Estimates, from a fitted model

Columns: ML-estimated Debye temperature [K]; ML-estimated melting temperature T_m [K]
DyMn₂Si₂: 450 1905
Rh2N: 370 1563
Te₂MnCu₂: 190 1095
HfNiB₂ (Amm2, orthorhombic): 550 2210
YbAgAu₄: 180 1371
CoNiGe: 370 1244
Ca₃Ni₄Ge₄: 340 1311
TaSn₄: 210 1015